- Lu<sub>2</sub>ZrO<sub>5</sub> [Cmcm, orthorhombic], H<sub>O</sub>, defect formation energy minimized over growth conditions: ML-r2SCAN with HSE06 band edges (remark: further charges may be stable) formation energy with Fermi level in mid gap 0.10 eV
- gallium nitride [P6<sub>3</sub>mc, hexagonal], Al<sub>N</sub>: an ML model of the study of a defect (r2SCAN, against HSE06's band edges) (remark: further charges may be stable) defect's formation energy in mid-gap, under the growth that favours it 6.94 eV